Predictions of a model fitted to DFT for possibly hypothetical materials (not first-principles results):

Calculations on Ti$_{2}$N (210) (P4$_{2}$/mnm) on Li$_{2}$ZrF$_{6}$ (10$\bar{1}$1) (P$\bar{3}$1m) with ML-r2SCAN+rVV10 with HSE06 band edges (remark: this method failed a lab check) yield an electron Schottky barrier of 1.00 eV.
Calculations on PdGa (110) (P2$_{1}$3) on AlGaN$_{2}$ (100) (Pmc2$_{1}$) [wurtzite (11-20)] with ML-r2SCAN+rVV10 with HSE06 band edges (remark: this method failed a lab check) yield an electron Schottky barrier of 2.13 eV.